Surrogate-model predictions

Within surrogate r²SCAN+rVV10, trigonal IrGe4(0001) on a cubic TiC(100) substrate is found to have a work of separation of 2.07 J/m².
Within surrogate r²SCAN+rVV10, P63/mmc Zn(0001) on P-3m1 AgScSe2(0001) (remark: this method failed a lab check: work of separation) is found to have a work of separation of 1.27 J/m².
cubic RuAl(110) on a cubic CdSe(110) substrate was studied in surrogate r²SCAN+rVV10 (remark: this method failed a lab check: work of separation), where its work of separation equals 1.76 J/m².
CsCl-type TiRe(100) on an AlB2-type ThNi2(10-10) substrate was studied in surrogate r²SCAN+rVV10, where its work of separation equals 5.49 J/m².
Within surrogate r²SCAN+rVV10, a Sb(0001)/anti-rutile-structured Ti2N(110) stack (remark: this method has passed no lab check, and failed one on pairs that react) is found to have a work of separation of 2.28 J/m².
Within surrogate r²SCAN+rVV10, V(110) on LaInO3(010) (orthorhombic perovskite structure) (remark: this method failed a lab check: a work of adhesion's change between two substrates) is found to have a work of separation of 3.91 J/m².
a CuZn(110)/In2O3(11−20) (corundum type) stack was studied in surrogate r²SCAN+rVV10 (remark: this method failed a lab check: a work of adhesion's change between two substrates), where its work of separation equals 1.3 J/m².
Within surrogate r²SCAN+rVV10, hexagonal MgB2(10-11) on a CrB-type TaB(111) substrate is found to have a work of separation of 4 J/m².
Within surrogate r²SCAN+rVV10, Ca(111) on HfO2(101) (tetragonal zirconia structure) (remark: this method failed a lab check: a work of adhesion's change between two substrates) is found to have a work of separation of 1.06 J/m².
Within surrogate r²SCAN+rVV10, orthorhombic PtSi(101) on a hexagonal Mg(0001) substrate is found to have a work of separation of 2.49 J/m².
Within surrogate r²SCAN+rVV10, face-centered cubic Al(110) on a face-centered cubic Au(110) substrate is found to have a work of separation of 3.18 J/m².
C49 ZrSi2(010) on a t-ZrO2(101) substrate was studied in surrogate r²SCAN+rVV10 (remark: this method failed a lab check: work of separation), where its work of separation equals 1.62 J/m².
Within surrogate r²SCAN+rVV10, P3121 GeO2(10-11) on Pm-3m CsHgF3(100) is found to have a work of separation of 1.44 J/m².
Within surrogate r²SCAN+rVV10, WC-type ZrTe(11-20) on an orthorhombic NiSi(011) substrate is found to have a work of separation of 1.92 J/m².
body-centered cubic Nb(110) on a full-Heusler Co2MnAl(100) substrate was studied in surrogate r²SCAN+rVV10, where its work of separation equals 4.77 J/m².
tetragonal YSi2(001) on an orthorhombic SrZrO3(010) substrate was studied in surrogate r²SCAN+rVV10 (remark: this method failed a lab check: work of separation), where its work of separation equals 1.35 J/m².
Within surrogate r²SCAN+rVV10, hexagonal Hf5Ge3(10-10) on a CsCl-type TbMg(110) substrate is found to have a work of separation of 2.74 J/m².
CsCl-type HoRh(110) on a β-Mn-type Mo3Al2C(110) substrate was studied in surrogate r²SCAN+rVV10, where its work of separation equals 3.42 J/m².
tetragonal TiAl(110) on a rhombohedral Zr3O(10-11) substrate was studied in surrogate r²SCAN+rVV10, where its work of separation equals 2.87 J/m².
3C-Ag(111) on an orthorhombic HfSi2(001) substrate was studied in surrogate r²SCAN+rVV10, where its work of separation equals 2.05 J/m².
Within surrogate r²SCAN+rVV10, R-3m Ti8C5(01-12) on Pm-3m LuPd(100) is found to have a work of separation of 2.59 J/m².
Within surrogate r²SCAN+rVV10, a Rh(111)/FeB-structured TiB(101) stack (remark: this method has passed no lab check, and failed one on pairs that react) is found to have a work of separation of 4.75 J/m².
Im-3m Ta(100) on Pnma SrGd2O4(001) was studied in surrogate r²SCAN+rVV10 (remark: this method failed a lab check: work of separation), where its work of separation equals 2.72 J/m².
Within surrogate r²SCAN+rVV10, face-centered cubic Rh(100) on a cubic LaAlO3(100) substrate (remark: this method failed a lab check: work of separation) is found to have a work of separation of 2.17 J/m².
Within surrogate r²SCAN+rVV10, a Ce(111)/B-ended aluminium diboride-structured MgB2(0001) stack (remark: this method has passed no lab check, and failed one on pairs that react) is found to have a work of separation of 5.4 J/m².
Within surrogate r²SCAN+rVV10, tetragonal NbP(101) on a rhombohedral CuInO2(11-20) substrate (remark: this method failed a lab check: work of separation) is found to have a work of separation of 2.12 J/m².
P4/nmm ZrSiSe(001) on Fm-3m PbTe(100) was studied in surrogate r²SCAN+rVV10 (remark: this method failed a lab check: work of separation), where its work of separation equals 0.33 J/m².
P63/mcm Hf5Ge3(10-10) on Immm Rb2PtS2(001) was studied in surrogate r²SCAN+rVV10 (remark: this method failed a lab check: work of separation), where its work of separation equals 0.45 J/m².
hexagonal NbSe2(0001) on a cubic MgPd(110) substrate was studied in surrogate r²SCAN+rVV10, where its work of separation equals 1.57 J/m².
Within surrogate r²SCAN+rVV10, cubic LaPd3(111) on a D019 Ti3Al(20-21) substrate is found to have a work of separation of 3.23 J/m².
tetragonal NbP(103) on a hexagonal Hf(0001) substrate was studied in surrogate r²SCAN+rVV10, where its work of separation equals 4.14 J/m².
Within surrogate r²SCAN+rVV10, hexagonal WSe2(0001) on a rhombohedral MoS2(0001) substrate is found to have a work of separation of 0.4 J/m².